Output of a DFT surrogate for real and hypothetical materials (not calculations).

BaAu4Ge2 (space group Cmmm, No. 65); ML-r2SCAN; bulk modulus: 74 GPa
TlZnI3 (space group Pnma, No. 62); ML-r2SCAN+U+rVV10; bulk modulus: 18 GPa